1. CdBe7Ge8N16 (P1), temperature: 300 K: ML-DFT-r2SCAN isotopically pure lattice thermal conductivity 35 W/(m K)
2. In3AsO7 (Pmm2): ML-DFT-HSE06 electronic permittivity 4.08
3. Mn2TaIn (111) surface (Fm-3m): ML-DFT-r2SCAN surface energy 1.71 J/m2
4. Nb-Ta-O glass (cation ratio Nb:Ta = 61:39): ML-r²SCAN+rVV10 (remark: a learned potential made the glass) formation energy -2.91 eV/atom
5. Li2PbSe3 (110) surface (Cmc2_1): ML-r²SCAN+rVV10 ionization potential 5.79 eV
6. Y2Pt4SnSi3 (P-4m2): ML-DFT-r2SCAN formation energy -1.05 eV/atom
7. HgCd2Te2Se (Cmc2_1), indium replacing cadmium: ML-DD-RSH-CAM (remark: further charges may be stable) transition level above valence band (+1/0) 1.32 eV
8. yttrium(III) oxide (P2_1/c), oxygen diffusion via vacancies, ion charge: -2, path: the easiest: ML-HSE06 on a learned potential's paths migration barrier 0.66 eV
9. Y5Cd3 (11-22) surface (P6_3/mcm): ML-r²SCAN+rVV10 work function 3.37 eV
10. YMnGa2 (Cmcm): ML-DFT-r2SCAN plasma frequency 3.49 eV
11. junction between SrZr0.5Ti0.5O3 and Ba0.5Sr0.5ZrO3 on SrTiO3(001): an ML model of a dielectric-dependent hybrid+SOC (remark: this method failed a lab check) hole barrier from the first layer into the second 0.21 eV
12. amorphous HfSiO4/AuV interface: ML-DFT-r2SCAN (remark: a learned potential made the glass; this method failed a lab check) effective work function 4.49 eV
13. Mn5Sb3 (P4/mmm): ML-DFT-r2SCAN resistivity at 300 K 65 μΩ cm
14. Rh (Fm-3m), dilute Sc solute: ML-DFT-r2SCAN heat of solution from its element -2.36 eV
15. Sr3AlO4 (I4/mmm): ML-DFT-r2SCAN plasma frequency 2.47 eV
16. titanium aluminum germanium oxide glass (Al/(Ti+Al+Ge) = 0.18, Ge/(Ti+Al+Ge) = 0.09): ML-r²SCAN with HSE06's shift (remark: a learned potential made the glass; this method failed a lab check) predicted Tauc gap 4.10 eV
17. Sr3Ca12Si8Sn3Te2S40 (Cc): ML-DFT-r2SCAN bulk modulus 38.1 GPa
18. FeB4 on Si(110): ML-DFT-r2SCAN interface energy 1.27 J/m²
19. Zr (0001) on top of YCu5 (10-10): ML-r²SCAN+rVV10 (remark: this method failed a lab check) work of separation 3.40 J/m²
20. MgAuPt2 (P4/mmm), neutral magnesium vacancy, magnesium chemical potential at its upper limit: ML-DFT-r2SCAN formation energy 3.23 eV
21. film of Ti3AlC (100) on WO3 (001): ML-r²SCAN+rVV10 with HSE06 band edges (remark: this method failed a lab check) electron barrier -0.94 eV
22. Au (110)/monolayer SnS2 junction: ML-r²SCAN+rVV10 unrelaxed work of separation 0.82 J/m²
23. Rb6Mo5As6Cl4O31 (P-1): ML-r²SCAN and HSE06 electronic permittivity 2.83
24. LiRhCu2 (331) surface (Fm-3m): ML-DFT-r2SCAN surface energy 1.56 J/m2
25. amorphous Sn54Ga25Al21 oxide: ML-r²SCAN+rVV10 (remark: a learned potential made the glass) formation energy -2.07 eV/atom
26. BaTe2 (I4/mcm), F on Te's site, in the growth that favours it most: ML-r²SCAN+rVV10 with HSE06 band edges (remark: further charges may be stable) formation energy with Fermi level in mid gap 1.22 eV
27. Ti3Tl3IrC6O16 (P2_1/c): ML-r²SCAN+U hole mass 9.2 m_e
28. Co4PdPt4 (101) surface (I4/mmm): ML-DFT-r2SCAN work function 4.73 eV
29. Nb5Si3 on top of CdTe (110): ML-r²SCAN with HSE06 band edges (remark: this method failed a lab check) electron barrier 0.03 eV
30. CaO (100)/OsSb2 (110) stack, lattice match 3: ML-r²SCAN+rVV10 with HSE06 band edges valence offset (film less substrate) -0.99 eV
31. ZrN (100)/monolayer MoSe2 junction: ML-r²SCAN+rVV10 with HSE06 band edges (remark: this method failed a lab check) electron barrier 0.33 eV
32. junction between InGaAs (In content 75%) and SiGe (Ge content 50%) on Zn0.625Cd0.375Se(001): ML-HSE06+SOC (remark: this method failed a lab check) electron barrier from the first layer into the second 0.27 eV